{"compound": "Ti3CrZn2", "space_group": "Cmmm", "method": "ML-DFT (r2SCAN)", "stiffness coefficient c33 [GPa]": 160}
{"compound": "ordered Ba0.5Ca0.5", "space_group": "Fd-3m", "method": "ML-DFT (r2SCAN)", "TD [K]": 139}
{"compound": "Zr2NiPdPt2Al2", "space_group": "P-4m2", "method": "ML-DFT (r2SCAN)", "root mean square (RMS) electron velocity on the Fermi surface [×10⁵ m/s]": 4.26}
{"compound": "YPdSn", "space_group": "Pnma", "method": "ML-DFT (r2SCAN)", "interband imaginary permittivity ε″ at 5 eV": 8.26}
{"compound": "Li3Co8NiPd32", "space_group": "Fmmm", "method": "ML-DFT (r2SCAN)", "stiffness coefficient c11 [GPa]": 234}
{"compound": "Sr3Cr2S8", "space_group": "P-1", "method": "ML-r2SCAN+U", "energy separation to the next conduction band of the same spin [eV]": 0.03}
{"compound": "Pb3SnO8", "space_group": "P63mc", "method": "ML-r2SCAN+U", "me* (∥ ab) [m_e]": 0.223}
{"compound": "RbBaP", "space_group": "P-421m", "method": "ML-hybrid DFT (HSE06)", "predicted Eg (with SOC) [eV]": 1.48}
{"compound": "La2Ir4AsP3", "space_group": "P-4m2", "method": "ML-DFT (r2SCAN)", "reflectivity (450 nm) [%]": 42.3}
{"compound": "BiZr2S2", "space_group": "I4/mmm", "method": "ML-DFT (r2SCAN)", "cohesive energy (E_coh) [eV/atom]": 5.22}
{"compound": "Cu3TaTeSe2S", "space_group": "Cm", "method": "ML-DFT (r2SCAN)", "highest LO phonon frequency at Γ [cm-1]": 404}
{"compound": "La2MgGa3Zn4", "space_group": "P-4m2", "method": "ML-DFT (r2SCAN)", "interband imaginary permittivity ε″ at 0.5 eV": 43.7}